# Estimates from a network trained on simulations for known or invented materials (not calculations)

## YPb3 deposited on Si(110)
ML-DFT (r2SCAN) results
interfacial energy: 0.5 J m-2

## Pt2Si deposited on AlN(0001)
ML-r²SCAN with HSE06 band edges results
remark: this method failed a lab check
Ec − EF at the interface: 3.0 eV

## HgCdTeS3 (P-1), Na(Hg)
ML-r²SCAN+rVV10 with HSE06 band edges results
remark: further charges may be stable
ε(0/-1) − Ev: 0.3 eV

## Pt(001)–VN(001) interface
ML-r²SCAN+rVV10 results
remark: this method failed a lab check
interfacial cleavage energy: 2.6 J m-2

## Co2Ga9Al9BaO28 (P1), temperature: 300
ML-DFT (r2SCAN) results
κL (avg., isotopically pure, 300 K, r2SCAN-BTE): 7 W/(m·K)

## monolayer WSSe (S side down) on Zn(0001)
ML-r²SCAN+rVV10 with HSE06 band edges results
remark: this method failed a lab check
Ec − EF at the interface: 0.4 eV

## BaZnTeO4·H2O (Cc)
ML-hybrid DFT (HSE06) results
electronic contribution to the dielectric constant: 3.1

## fcc Cu(111) with a Co2Si-type Ni2Ge(001) overlayer, fit 2
ML-r²SCAN+rVV10 results
remark: this method failed a lab check
work of separation (WoS): 3.3 J m-2

## Zn2BaO3 (Cmc21)
ML-r²SCANh results
remark: without LO-TO splitting
ω_max(Γ): 596 1/cm

## Ga2Sr5P6 (R3)
ML-r²SCAN+rVV10 results
modulus of rigidity (G): 33 GPa

## Zn2PAt (I-42d), temperature: 300
ML-r²SCAN+rVV10 results
κL (avg., isotopically pure, 300 K, r2SCAN-BTE): 1.2 W/(m·K)

## CaAu2S3O3 (P42/mnm)
ML-DFT (r2SCAN) results
B0: 38 GPa